Machine-learning estimates, not calculations

cubic ScAs (100) on cubic LiCl (100) | estimated r2SCAN+rVV10 (remark: this method failed a lab check: work of separation) | work of separation per unit area: 0.29 J/m^2
fcc Co (110) on hexagonal InN (0001)B | estimated r2SCAN+rVV10 (remark: this method failed a lab check: work of separation) | work of separation per unit area: 2.98 J/m^2
cubic BaMoO3 (111) on perovskite Ti3AlC (100) | estimated r2SCAN+rVV10 | work of separation per unit area: 2.62 J/m^2
cubic Ir (111) on hexagonal ZnO (10-10) | estimated r2SCAN+rVV10 (remark: this method failed a lab check: work of separation) | work of separation per unit area: 1.86 J/m^2
tetragonal Nb4N5 (001) on cubic KCl (100) | estimated r2SCAN+rVV10 (remark: this method failed a lab check: work of separation) | work of separation per unit area: 0.48 J/m^2
tetragonal V3B2 (100) on trigonal HfS2 (0001) | estimated r2SCAN+rVV10 (remark: this method failed a lab check: work of separation) | work of separation per unit area: 1.84 J/m^2
Fm-3m TaC(100) on Pnma PbCl2(001) | estimated r2SCAN+rVV10 (remark: this method failed a lab check: work of separation) | work of separation per unit area: 0.53 J/m^2
tetragonal Nb5Te4 (110) on orthorhombic RbO (011) | estimated r2SCAN+rVV10 (remark: this method failed a lab check: work of separation) | work of separation per unit area: 0.27 J/m^2
tetragonal Ba4As2O (001) on tetragonal WO3 (001) | estimated r2SCAN+rVV10 | work of separation per unit area: 1.25 J/m^2
cubic TiPtSn (110) on zircon-type HfSiO4 (100) | estimated r2SCAN+rVV10 | work of separation per unit area: 1.52 J/m^2
orthorhombic Cu3Sn (100) on rhombohedral CuAlO2 (11-20) | estimated r2SCAN+rVV10 (remark: this method failed a lab check: work of separation) | work of separation per unit area: 1.07 J/m^2
Rh(111) on Ti-ended Ti2GaC(0001) (211 MAX structure) | estimated r2SCAN+rVV10 (remark: this method has passed no lab check, and failed one on pairs that react) | interface separation energy: 6.03 J/m^2
P6/mmm YCo5(11-21) on P-3m1 MgI2(0001) | estimated r2SCAN+rVV10 (remark: this method failed a lab check: work of separation) | work of separation per unit area: 0.49 J/m^2
zircon-type ZrSiO4 (110) on zinc-blende AlSb (100) | estimated r2SCAN+rVV10 | work of separation per unit area: 0.97 J/m^2
rock-salt PaN (111) on orthorhombic PdGe (011) | estimated r2SCAN+rVV10 | work of separation per unit area: 3.47 J/m^2
cubic V3Sn (100) on cubic BAs (111)B | estimated r2SCAN+rVV10 (remark: this method failed a lab check: work of separation) | work of separation per unit area: 3.05 J/m^2
monoclinic NbAs2 (10-1) on rhombohedral NaInS2 (10-14) | estimated r2SCAN+rVV10 (remark: this method failed a lab check: work of separation) | work of separation per unit area: 0.44 J/m^2
P-3m1 La2O2Se(0001) on P63mc CdS(10-10) | estimated r2SCAN+rVV10 | work of separation per unit area: 0.88 J/m^2
P63/mmc MnAs(10-10) on Pnma Ir3Si4(100) | estimated r2SCAN+rVV10 | work of separation per unit area: 2.48 J/m^2
P42/mnm TaO2(110) on Cmcm NaAlF4(010) | estimated r2SCAN+rVV10 (remark: this method failed a lab check: work of separation) | work of separation per unit area: 0.43 J/m^2
Fm-3m AcH2(110) on Fm-3m PbF2(110) | estimated r2SCAN+rVV10 (remark: this method failed a lab check: work of separation) | work of separation per unit area: 1.54 J/m^2
trigonal CaMg2N2 (10-11) on tetragonal GeO2 (100) | estimated r2SCAN+rVV10 | work of separation per unit area: 0.91 J/m^2
Pm-3n V3Si(111) on Pnma Ca3SiO(110) | estimated r2SCAN+rVV10 (remark: this method failed a lab check: work of separation) | work of separation per unit area: 1.88 J/m^2
P212121 BaSiO3(001) on R-3m NaTmS2(10-14) | estimated r2SCAN+rVV10 | work of separation per unit area: 0.67 J/m^2